Machine-learning estimates, not calculations

Task: estimate the surrogate HSE result for Au_Si-Pd_Si in diamond cubic elemental silicon (remark: shallow levels aren't counted).
Answer: trap level Et − Ev (+1/0) 0.33 eV